Estimates, from a fitted model

Columns: ML-estimated atomic volume Ω [Å³ per atom]; ML-estimated Debye characteristic temperature [K]
LaV4HO12: 13.11 354
Fe3(AsO4)2: 12.11 405
barium metatantalate: 13.71 394
Rb3P2S3: 30.6 176
SnHF: 15.71 200
Tb4Ge2Se3O7: 15.83 337
TiSn9S20: 22.6 245
YB2ClO4: 12.72 483
Be2OBr2: 19.63 262
tetragonal InH10BrO6 (P4_1, No. 76): 10.33 313
CuCr0.95Mg0.05O2: 10.90 461
NiKVO4: 14.16 403
hexagonal SrAlPO (P6_3mc, No. 186): 18.94 432
EuFeH4: 10.22 366
Tb2GeP3: 21.5 334
Na2ZrFeP3O12: 12.62 494